Calculated results with some random noise added

| crystal | space group | system | functional | remark | result |
|---|---|---|---|---|---|
| 4H-SiC | No. 186 | S_C–V_Si center | approximate HSE06 | S_C–v_Si can rearrange into a lower defect; v_Si can rearrange into a lower defect | binding energy (positive if they attract) (S_C(+1) + v_Si(-2) → S_C–v_Si(-1)) 5.7 eV |
| monoclinic HfO₂ | No. 14 | W_Hf–Oᵢ center | approximate HSE06 | - | binding energy (positive if they attract) (W_Hf(+1) + O_i(-2) → W_Hf–O_i(-1)) 0.9 eV |
| quartz (SiO₂) | No. 154 | Ga_Si–Liᵢ center | approximate HSE06 | Ga_Si–Li_i can rearrange into a lower defect | binding energy (positive if they attract) (Fermi level at the valence band's top) 0.54 eV |
| HfZrO4 | Pc | C on O's site next to La on Hf's site, an ordered alloy | approximate HSE06 | - | binding energy (positive if they attract) (C_O(0) + La_Hf(-1) → C_O–La_Hf(-1)) 0.47 eV |
| gallium nitride GaN | - | O_N–V_N center | approximate HSE06 | - | binding energy (positive if they attract) (O_N(+1) + v_N(+1) → O_N–v_N(+2)) -0.5 eV |